Be3Cd4Si3O12Se (P-43n, no. 218), point defect v_Se
functional: ML-r2SCAN with HSE06 band edges
remark: further charges may be stable
(+/0) donor level above the valence band: 2.60 eV

Mg2Si2As3P (C2), As vacancy
functional: ML-DD-RSH-CAM
remark: further charges may be stable
(+/0) donor level above the valence band: 0.84 eV

Zn2Ge2AsP3 (C2, no. 5), point defect S_Ge
functional: ML-r2SCAN with HSE06 band edges
remark: further charges may be stable
(+/0) donor level above the valence band: 0.72 eV

Mg2Ca2GeSi (P4mm, no. 99), point defect Sm_Ca
functional: ML-r2SCAN with HSE06 band edges
remark: further charges may be stable; 4f levels left out
(+/0) donor level above the valence band: 0.44 eV

Ga3AgAs2Se2 (P-4m2, no. 115), point defect In_Ga
functional: ML-DD-RSH-CAM
remark: further charges may be stable
(+/0) donor level above the valence band: 0.01 eV

ZnBa2As2 (Cmc21, no. 36), point defect As_i
functional: ML-r2SCAN+rVV10 with HSE06 band edges
remark: further charges may be stable
(+/0) donor level above the valence band: 0.34 eV

ordered Mg0.2Cd0.8S (R3m, no. 160), point defect Al_Mg
functional: ML-HSE
remark: further charges may be stable
(+/0) donor level above the valence band: 2.38 eV

Y4C7 (P21/c), B on C's site
functional: ML-HSE
remark: further charges may be stable
(+/0) donor level above the valence band: 0.13 eV

Pt2Ba5O9 (P321, no. 150), point defect F_O
functional: ML-r2SCAN with HSE06 band edges
remark: further charges may be stable
(+/0) donor level above the valence band: 1.57 eV

CdC4B2H4Br2 (C2/m, no. 12), point defect v_C
functional: ML-r2SCAN+rVV10 with HSE06 band edges
remark: further charges may be stable
(+/0) donor level above the valence band: 1.12 eV

B2O3 (Cmc21, no. 36), point defect N_O
functional: ML-HSE
remark: further charges may be stable
(+/0) donor level above the valence band: 1.52 eV

CuIrF6 (R-3), F vacancy
functional: ML-DD-RSH-CAM
remark: further charges may be stable
(+/0) donor level above the valence band: 1.95 eV

calcium ferrite-type In2SrO4, point defect N_O
functional: ML-r2SCAN with HSE06 band edges
remark: further charges may be stable
(+/0) donor level above the valence band: 0.99 eV

AlP (F-43m, no. 216), point defect Si_Al
functional: ML-r2SCAN+rVV10 with HSE06 band edges
remark: further charges may be stable
(+/0) donor level above the valence band: 2.22 eV

BeHg4Se5 (I-4, no. 82), point defect Li_i
functional: ML-DD-RSH-CAM
remark: further charges may be stable
(+/0) donor level above the valence band: 0.75 eV

Ba2NpO4 (I4/mmm), interstitial Ba
functional: ML-DD-RSH-CAM
remark: further charges may be stable
(+/0) donor level above the valence band: 3.96 eV